A fitted model's guesses for materials that may not exist (not first-principles results):

compound  symmetry  functional  remark  result
CsCl-type PrCd(110)/hexagonal NbAu2(10-11)  -  ML-r2SCAN+rVV10  this method failed a lab check  work of separation 2.75 J/m²
orthorhombic PbF2  Pnma, No. 62  ML-r²SCAN  -  electronic permittivity 3.53
Na2SnN2  P-3m1  ML-r²SCAN  -  electron effective mass 0.190 electron masses
Ag2ZnAl  Pmm2  ML-r²SCAN  -  shear modulus 33.5 GPa
Ag(001)/B-terminated rhombohedral MoB2-type MoB2(0001) interface  -  ML-r2SCAN+rVV10  this method failed a lab check  work of separation 2.33 J/m²
rhombohedral Fe3(SH)9·H2S  R3, No. 146  ML-r2SCAN+U+rVV10  -  estimated band gap 1.46 eV
single-layer GeS/ZrTe2 interface  -  ML-r2SCAN+rVV10  -  unrelaxed work of separation 0.28 J/m²
tetragonal Sc2TbO4I  P4/mmm, No. 123  ML-r²SCAN  -  static dielectric constant 17.8